ML-r²SCAN with hybrid band edges gives Y$_{0.6}$Al$_{0.4}$O$_{1.09}$N$_{0.27}$ in contact with monolayer tungsten disulfide (remark: a learned potential made the glass; this method failed a lab check) a conduction-band offset (Y$_{0.6}$Al$_{0.4}$O$_{1.09}$N$_{0.27}$ minus WS$_{2}$) of 2.68 eV. ML-r²SCAN with hybrid band edges gives amorphous Nd0.7Zr0.3O1.2N0.3 on Ge (remark: a learned potential made the glass; this method failed a lab check; 4f levels left out) a conduction-band offset (Nd$_{0.7}$Zr$_{0.3}$O$_{1.2}$N$_{0.3}$ minus Ge) of 2.04 eV. ML-r²SCAN with hybrid band edges gives Sc$_{0.6}$Si$_{0.4}$O$_{1.03}$N$_{0.44}$ in contact with monolayer molybdenum ditelluride (remark: a learned potential made the glass; this method failed a lab check) a conduction-band offset (Sc$_{0.6}$Si$_{0.4}$O$_{1.03}$N$_{0.44}$ minus MoTe$_{2}$) of 1.83 eV. ML-r²SCAN with hybrid band edges gives Nb$_{0.8}$Hf$_{0.2}$O$_{2.4}$ in contact with 4H-SiC (remark: a learned potential made the glass; this method failed a lab check) a conduction-band offset (Nb$_{0.8}$Hf$_{0.2}$O$_{2.4}$ minus 4H-SiC) of -0.13 eV. ML-r²SCAN with hybrid band edges predicts that Zr$_{0.9}$La$_{0.1}$O$_{1.95}$ in contact with 4H-SiC (remark: a learned potential made the glass; this method failed a lab check) has a conduction-band offset (Zr$_{0.9}$La$_{0.1}$O$_{1.95}$ minus 4H-SiC) of 0.30 eV. ML-r²SCAN with hybrid band edges predicts that amorphous Ga0.8Hf0.2O1.6 on 3C-SiC (remark: a learned potential made the glass; this method failed a lab check) has a conduction-band offset (Ga$_{0.8}$Hf$_{0.2}$O$_{1.6}$ minus 3C-SiC) of 0.47 eV. ML-r²SCAN with hybrid band edges predicts that Co$_{0.7}$La$_{0.3}$O$_{1.5}$ in contact with gallium nitride (remark: a learned potential made the glass; this method failed a lab check) has a conduction-band offset (Co$_{0.7}$La$_{0.3}$O$_{1.5}$ minus GaN) of 1.00 eV. ML-r²SCAN with hybrid band edges gives BScO$_{3}$ in contact with 3C-SiC (remark: a learned potential made the glass; this method failed a lab check) a conduction-band offset (BScO$_{3}$ minus 3C-SiC) of 3.04 eV.